interface of ZnCdTe (Zn content 25%) with CdTe on CdTe(001) | ML-HSE06 with spin–orbit coupling (remark: this method failed a lab check) | hole barrier from Zn₀.₂₅Cd₀.₇₅Te into CdTe 0.05 eV